Surrogate-model predictions

Q: What does estimated HSE06 hybrid DFT give for a Fe interstitial defect adjacent to a Zn dopant on a Si site in low quartz (SiO2) (remark: shallow levels aren't counted)?
A: The transition level ε(1-/0) measured down from the CBM is 4.94 eV.

Q: What does ML-HSE06 hybrid DFT give for a Nb dopant on a Ga site adjacent to a La dopant on a Ga site in zinc blende GaAs (remark: shallow levels aren't counted)?
A: The transition level ε(0/1+) measured down from the CBM is 0.63 eV.

Q: What does ML-HSE06 hybrid DFT give for a Sr dopant on a Zr site adjacent to a Be dopant on a Zr site in baddeleyite (ZrO2) (remark: shallow levels aren't counted)?
A: The transition level ε(2-/0) measured from the VBM is 1.36 eV.

Q: What does ML-HSE06 hybrid DFT give for a Sn dopant on a C site adjacent to a Se dopant on a Si site in 4H-SiC [P63mc]?
A: The E_bind (neutral defects, positive means attraction) is 0.79 eV.

Q: What does ML-predicted HSE06 hybrid DFT give for a Sc dopant on a Zr site adjacent to a B dopant on a Zr site in ZrSiO4 [I41/amd]?
A: The E_bind ((B_Zr–Sc_Zr)^1+ from B_Zr^1+ + Sc_Zr^0, positive means attraction) is 0.87 eV.

Task: estimate the estimated HSE06 hybrid DFT result for a K interstitial defect adjacent to a vacancy on the In sublattice in zinc blende InP (remark: shallow levels aren't counted).
Answer: transition level ε(0/1+) measured from the VBM 0.22 eV

Q: What does surrogate HSE06 hybrid DFT give for a C interstitial defect adjacent to a K dopant on an Al site in theta-Al2O3 [C2/m]?
A: The E_bind ((K_Al–C_i)^4- from K_Al^2- + C_i^2-, positive means attraction) is -0.98 eV.

Q: What does surrogate HSE06 hybrid DFT give for an As dopant on an O site adjacent to an Al dopant on a Mg site in MgO [Fm-3m] (remark: shallow levels aren't counted)?
A: The transition level ε(1+/2+) measured from the VBM is 1.69 eV.

Task: estimate the ML-HSE06 hybrid DFT result for a Mn interstitial defect adjacent to a Nb dopant on a Ga site in zinc blende GaP.
Answer: E_bind ((Nb_Ga–Mn_i)^0 from Nb_Ga^0 + Mn_i^0, positive means attraction) 0.69 eV

Task: estimate the estimated HSE06 hybrid DFT result for a vacancy on the O sublattice adjacent to a Mg dopant on a Sn site in cassiterite (SnO2).
Answer: E_bind (EF at midgap, positive means attraction) 2.32 eV

Task: estimate the ML-HSE06 hybrid DFT result for a Zn dopant on a Ga site adjacent to a W dopant on a Ga site in beta-Ga2O3 [C2/m].
Answer: E_bind ((W_Ga–Zn_Ga)^1+ from W_Ga^2+ + Zn_Ga^1-, positive means attraction) 0.93 eV

Q: What does surrogate HSE06 hybrid DFT give for an As dopant on a Ga site adjacent to an Al dopant on a Ga site in InGaZnO4 [P2/m] (atomically ordered alloy) (remark: shallow levels aren't counted)?
A: The transition level ε(0/2+) measured from the VBM is 2.71 eV.

Task: estimate the ML-predicted HSE06 hybrid DFT result for an Y dopant on a Si site adjacent to a Sr dopant on a Si site in beta-Si3N4 [P63/m].
Answer: E_bind ((Sr_Si–Y_Si)^2- from Sr_Si^1- + Y_Si^1-, positive means attraction) 0.13 eV

Q: What does ML-estimated HSE06 hybrid DFT give for a Lu dopant on an Y site adjacent to a Cu dopant on an Y site in cubic Y2O3 [Ia-3]?
A: The E_bind (EF at the CBM, positive means attraction) is 0.08 eV.

Q: What does estimated HSE06 hybrid DFT give for a H interstitial defect adjacent to P on a lattice site in cubic diamond (C) (remark: shallow levels aren't counted)?
A: The transition level ε(1+/2+) measured from the VBM is 0.53 eV.

Q: What does ML-estimated HSE06 hybrid DFT give for a P dopant on a Ge site adjacent to a Cd dopant on a Si site in zinc blende SiGe (atomically ordered alloy)?
A: The E_bind ((Cd_Si–P_Ge)^0 from Cd_Si^1- + P_Ge^1+, positive means attraction) is 0.98 eV.

Task: estimate the ML-predicted HSE06 hybrid DFT result for a C interstitial defect adjacent to a W dopant on a Hf site in m-HfO2 (remark: shallow levels aren't counted).
Answer: transition level ε(1-/0) measured from the VBM 3.61 eV

Q: What does ML-HSE06 hybrid DFT give for a vacancy on the Ti sublattice adjacent to a W dopant on a Ti site in anatase (TiO2)?
A: The E_bind ((W_Ti–V_Ti)^2+ from W_Ti^2+ + V_Ti^0, positive means attraction) is 0.43 eV.

Task: estimate the estimated HSE06 hybrid DFT result for vacancy-assisted diffusion of substitutional Nb on Cd sites in CdTe [F-43m] (zinc-blende, q = -1).
Answer: migration barrier 1.54 eV

Q: What does surrogate HSE06 hybrid DFT give for interstitial F next to interstitial Zn in wurtzite ZnO [P63mc]?
A: The E_bind ((F_i–Zn_i)^1+ from F_i^1- + Zn_i^2+, positive means attraction) is 1.45 eV.

Task: estimate the ML-estimated r2SCAN meta-GGA result for F migration by the interstitial mechanism in Ge [Fd-3m] (diamond-cubic, charge +1).
Answer: migration barrier 1.22 eV

Q: What does estimated HSE06 hybrid DFT give for La on B's site next to Zr on B's site in h-BN [P63/mmc] (remark: shallow levels aren't counted)?
A: The transition level ε(1-/0) measured from the VBM is 4.31 eV.

Q: What does estimated HSE06 hybrid DFT give for a Li interstitial defect adjacent to a Si dopant on an Al site in 2H-AlN (remark: shallow levels aren't counted)?
A: The transition level ε(0/2+) measured from the VBM is 4.53 eV.

Q: What does estimated HSE06 hybrid DFT give for K on B's site next to interstitial Fe in cubic BAs [F-43m] (remark: shallow levels aren't counted)?
A: The transition level ε(2-/1-) measured from the VBM is 1.74 eV.